Surrogate-model predictions for materials that may not exist (not calculations):

Sr2ZnIrGa6 (Fm-3m) / ML-r2SCAN / estimated band gap: 0.0 eV